Estimated by a model fitted to DFT

## Si2N2O [Cmc21], nearest-neighbour pair of a single Sb atom replacing Si and C substituting for N
estimated HSE06 results
remark: shallow levels aren't counted
ε(0/-2) measured down from the conduction band edge: 1.56 eV

## alpha-GaN, O_i defect as a nearest neighbour of Ag at a site normally held by Ga
ML-estimated HSE06 results
remark: shallow levels aren't counted
CBM-referenced depth of ε(+1/0): 2.81 eV

## α-quartz SiO2, Be_Si-Na_i complex
estimated HSE06 results
remark: shallow levels aren't counted
transition level below conduction band (+1/0): 6.87 eV

## diamond cubic Si [Fd-3m], first-neighbour pair formed by the Se_Si substitutional defect and interstitial Co
estimated HSE06 results
remark: shallow levels aren't counted
energy of the +2/+1 transition below the conduction band bottom: 1.02 eV

## m-HfO2, 1NN complex of the C-on-Hf substitution with substitutional Ba on the Hf site
surrogate HSE06 results
remark: shallow levels aren't counted
charge transition level (0/-2) below the conduction band minimum: 3.74 eV

## bulk hexagonal BN, C interstitial and a single F interstitial side by side
ML-predicted HSE06 results
remark: shallow levels aren't counted
E_C − ε(-1/-3): 0.43 eV

## rutile SnO2, Mg on Sn's site next to interstitial Cl
estimated HSE06 results
remark: shallow levels aren't counted
ε(+2/+1) measured down from the conduction band edge: 2.73 eV

## InGaZnO4 [P2/m], Cd on Ga's site next to interstitial Co, an ordered alloy
ML-estimated HSE06 results
remark: shallow levels aren't counted
ε(+1/0) measured down from the conduction band edge: 0.63 eV